# Surrogate-model predictions for known or invented materials (not simulated directly)

ML-r²SCAN gives tetragonal K₄MoO₂(AsO₄)₂(0 0 1) surface (P4₂/nmc) an ionization potential of 5.30 eV. ML-r²SCAN with hybrid band edges predicts that Ge covered by a-Si₀.₇Ga₀.₃O₁.₈₅ (remark: a learned potential made the glass; this method failed a lab check) has a conduction-band offset ΔEc (Si₀.₇Ga₀.₃O₁.₈₅ relative to Ge) of 3.03 eV. ML-r²SCAN+U gives CuVO3F (P-1) a hole effective mass mp* of 7.4 m_e. ML-r²SCAN, from the Fermi surface predicts that orthorhombic Ba₂Pd₂Si (Fdd2) has a mean free-carrier plasma frequency ωpl of 0.98 eV. ML-r²SCAN with HSE06 band edges gives the 3C-SiC(110)–LaTe interface (remark: this method failed a lab check) a Schottky barrier height for electrons of 0.69 eV. an ML model of a dielectric-dependent hybrid with spin–orbit coupling predicts that the Ca₀.₅Pb₀.₅HfO₃/K₀.₅Na₀.₅SbO₃ heterojunction, pseudomorphic on PbZrO₃(001) (remark: this method failed a lab check) has a VBO (Ca₀.₅Pb₀.₅HfO₃ relative to K₀.₅Na₀.₅SbO₃) of 1.18 eV. ML-r²SCAN+rVV10 gives the (010) surface of ZnAl6GeP8 (Cm) (from the bulk band edges) an ionization potential of 5.63 eV. ML-r²SCAN+rVV10 predicts that NiAl(110) on a WO₃(−101) substrate (remark: this method failed a lab check) has an interfacial work of separation of 0.80 J/m^2. ML-r²SCAN+D3 predicts that amorphous Ga18Si7S64Te11 (remark: a learned potential made the glass) has a per-atom formation energy of -0.38 eV/atom. an ML model of a dielectric-dependent hybrid with spin–orbit coupling gives the SrSnO₃/KTaO₃ heterojunction, pseudomorphic on CaZrO₃(001) (remark: this method failed a lab check) a CBO (KTaO₃ relative to SrSnO₃) of -0.19 eV. an ML model of the study of a defect (r²SCAN, against HSE06's band edges, with one trapped carrier's self-interaction removed) gives interstitial H in Ac2Cr3O12 (P21/c) (remark: further charges may be stable) a defect formation energy (DFE) with EF at the center of the band gap, under defect-favoring growth conditions of -0.06 eV. ML-HSE predicts that tetragonal Ru₃MgSi₂ (P4/mmm) has an estimated electronic band gap of 0.00 eV. ML-HSE gives a-Al-Si-Sc-O (cation ratio Al:Si:Sc = 72:25:3) (remark: a learned potential made the glass) an estimated electronic gap counting tail states of 5.49 eV. ML-DD-RSH-CAM predicts that arsenic on the silicon site (AsSi) in orthorhombic Ca₂Si (dicalcium silicide) (Pnma) (remark: further charges may be stable) has a charge-state transition level (0/+) referenced to the VBM of 0.68 eV. ML-r²SCAN+U gives orthorhombic VAlW₂O₈ (Pca2₁) a hole effective mass mp* of 4.9 m_e. ML-r²SCAN+rVV10 with HSE06 band edges gives monolayer SnO on Co(10-10) (remark: this method failed a lab check) a Schottky barrier height for electrons of 1.78 eV. an ML model of a dielectric-dependent hybrid with spin–orbit coupling predicts that the β-Al₁.₅Ga₀.₅O₃/β-Al₁.₅In₀.₅O₃ heterojunction, pseudomorphic on β-Al₁.₅Ga₀.₅O₃(−201) (remark: this method failed a lab check) has a CBO (β-Al₁.₅In₀.₅O₃ relative to β-Al₁.₅Ga₀.₅O₃) of -0.43 eV. ML-r²SCAN+rVV10 predicts that trigonal ZnSi₂Bi₂(0001) surface (P3) has a work function φ of 4.03 eV. ML-HSE predicts that monoclinic Ca₂Ti₃V₄P₆O₃₁ (Cc) has a high-frequency dielectric constant of 3.63. ML-r²SCAN gives the (111) surface of ZrAuPd2 (Cmcm) a work function φ of 4.33 eV. ML-r²SCAN predicts that tetragonal WCrCo₂(0 0 1) surface (P4/mmm) has a NH₃ adsorption energy (r2SCAN) of -1.07 eV. ML-HSE06 with spin–orbit coupling gives the AlP₀.₃₇₅Sb₀.₆₂₅/Al₀.₆₈₇₅Ga₀.₃₁₂₅As₀.₃₁₂₅Sb₀.₆₈₇₅ heterojunction, pseudomorphic on GaSb(110) (remark: this method failed a lab check) a CBO (Al₀.₆₈₇₅Ga₀.₃₁₂₅As₀.₃₁₂₅Sb₀.₆₈₇₅ relative to AlP₀.₃₇₅Sb₀.₆₂₅) of 0.23 eV. ML-r²SCAN+rVV10 predicts that amorphous Mg72Ba22La6 oxide (remark: a learned potential made the glass) has an elastic modulus of 81 GPa. ML-r²SCAN+rVV10 with HSE06 band edges gives Fd-3m Mg2GeO4(110) on R3m MoS2(0001) a VBO (Mg₂GeO₄ relative to MoS₂) of -2.80 eV.